Compound & Symmetry & Functional & Conduction-band effective mass [m_0] \\
\hline
potassium fluoride & Cmce, orthorhombic & ML-r²SCAN+rVV10 & 0.55 \\